Machine-learning estimates, not calculations

- P6_3/mmc technetium(0001)/Fm-3m aluminum(100): ML-predicted r2SCAN+rVV10 W_sep 4.2 J m-2
- P4/mmm titanium aluminide (001)/Fm-3m platinum(111): ML-predicted r2SCAN+rVV10 W_sep 6.3 J m-2
- Pm-3m trinickel silicide (100)/Fm-3m rubidium iodide (100): ML-predicted r2SCAN+rVV10 (remark: this method failed a lab check: work of separation) W_sep 0.8 J m-2
- Fm-3m gold(111)/I4/mmm Y2BiO2(001): ML-predicted r2SCAN+rVV10 W_sep 3.1 J m-2
- P6/mmm La10Si8O3(10-10)/P6_3/mmc manganese bismuth (10-10): ML-predicted r2SCAN+rVV10 W_sep 1.3 J m-2
- I4/mmm hafnium dihydride (112)/P4/mbm rubidium tetrafluoroaluminate (100): ML-predicted r2SCAN+rVV10 (remark: this method failed a lab check: work of separation) W_sep 0.8 J m-2
- I4/mmm Ba2ZrO4(001)/Pm-3m thallium chloride (110): ML-predicted r2SCAN+rVV10 W_sep 0.5 J m-2
- Tl(0001) on Nb-ended NbB2(0001) (aluminium diboride structure): ML-predicted r2SCAN+rVV10 (remark: this method has passed no lab check, and failed one on pairs that react) W_sep 2.4 J m-2
- Fm-3m rubidium oxide (111)/P-3m1 magnesium iodide (0001): ML-predicted r2SCAN+rVV10 W_sep 0.2 J m-2
- Cmce phosphorus(010)/P-4m2 InGaP2(112) [zincblende (110)]: ML-predicted r2SCAN+rVV10 W_sep 0.3 J m-2
- C2/m Ni3Sn4(20-1) on P4/nmm LaOF(101): ML-predicted r2SCAN+rVV10 (remark: this method failed a lab check: work of separation) W_sep 0.7 J m-2
- Fm-3m ceria(111)/Cmc2_1 Ag2GeS3(010): ML-predicted r2SCAN+rVV10 W_sep 0.8 J m-2